Li3CSe4 (space group P212121)
functional: ML-r2SCAN meta-GGA
mean linear CTE at room temperature: 26.1 ppm/°C

Cr3Hf2V (space group #166)
functional: ML-r2SCAN meta-GGA
mean linear CTE at room temperature: 8.1 ppm/°C

C3Yb2 (space group #220)
functional: ML-r2SCAN, quasi-harmonic to first order
mean linear thermal expansion coefficient at room temperature from r2SCAN: 11.0 ppm/°C

NbNiPd (space group Pnma)
functional: ML-r2SCAN, quasi-harmonic to first order
mean linear thermal expansion coefficient at room temperature from r2SCAN: 9.5 ppm/°C

Gd2HfO5 (space group #63)
functional: ML-r2SCAN, quasi-harmonic to first order
mean linear thermal expansion coefficient at room temperature from r2SCAN: 3.9 ppm/°C

magnesium bromide (space group #136)
functional: ML-r2SCAN meta-GGA
mean linear CTE at room temperature: 20.2 ppm/°C

Pd3S8Ti (space group #164)
functional: ML-r2SCAN+rVV10
mean linear CTE at room temperature: 10.0 ppm/°C

ordered Hf0.5Ti0.5N (space group #123)
functional: ML-r2SCAN meta-GGA
mean linear CTE at room temperature: 7.6 ppm/°C

Mg6MnO7 (space group R-3)
functional: ML-r2SCAN, quasi-harmonic to first order
mean linear thermal expansion coefficient at room temperature from r2SCAN: 10.9 ppm/°C

Ra3Mg3Sn2F20 (space group P-1)
functional: ML-r2SCAN, quasi-harmonic to first order
mean linear thermal expansion coefficient at room temperature from r2SCAN: 19.3 ppm/°C

TiFeSiB13 (space group Fm-3m)
functional: ML-r2SCAN meta-GGA
mean linear CTE at room temperature: 6.1 ppm/°C

KTi20O8N16 (space group P-3m1)
functional: ML-r2SCAN meta-GGA
mean linear CTE at room temperature: 8.8 ppm/°C

Cr9Mn3Si4 (space group #148)
functional: ML-r2SCAN meta-GGA
mean linear CTE at room temperature: 11.4 ppm/°C

Au3C3La (space group #8)
functional: ML-r2SCAN, quasi-harmonic to first order
mean linear thermal expansion coefficient at room temperature from r2SCAN: 10.2 ppm/°C

AgBa2Sb (space group #225)
functional: ML-r2SCAN+rVV10
mean linear CTE at room temperature: 20.1 ppm/°C

ordered Mg0.125Hg0.875Te (space group #216)
functional: ML-r2SCAN+rVV10
mean linear CTE at room temperature: 4.8 ppm/°C

CoMn2O6 (space group #162)
functional: ML-r2SCAN+U
mean linear CTE at room temperature: 7.9 ppm/°C

Sr2NiW4B4 (space group Fmmm)
functional: ML-r2SCAN, quasi-harmonic to first order
mean linear thermal expansion coefficient at room temperature from r2SCAN: 6.9 ppm/°C

Sc2Au8Ga (space group Immm)
functional: ML-r2SCAN, quasi-harmonic to first order
mean linear thermal expansion coefficient at room temperature from r2SCAN: 16.0 ppm/°C

MgFe2O4 (space group Fd-3m)
functional: ML-r2SCAN, quasi-harmonic to first order
mean linear thermal expansion coefficient at room temperature from r2SCAN: 6.7 ppm/°C

Au3Mn (space group #194)
functional: ML-r2SCAN, quasi-harmonic to first order
mean linear thermal expansion coefficient at room temperature from r2SCAN: 16.9 ppm/°C

Co6In5Mn (space group #2)
functional: ML-r2SCAN, quasi-harmonic to first order
mean linear thermal expansion coefficient at room temperature from r2SCAN: 15.2 ppm/°C

CeGeHf4NO10 (space group #33)
functional: ML-r2SCAN, quasi-harmonic to first order
mean linear thermal expansion coefficient at room temperature from r2SCAN: 6.5 ppm/°C

CoNb2 (space group #25)
functional: ML-r2SCAN meta-GGA
mean linear CTE at room temperature: 7.1 ppm/°C